Compound  Theory  Remark  Density ρ [g/cm^3]
a-B₃₈W₆₂  ML-r2SCAN+rVV10  a learned potential made the glass  15.85